Crystal, Space group, Theory, E_f [eV/atom]
intermetallic RhGa2, Fm-3m, ML-LDA, -0.47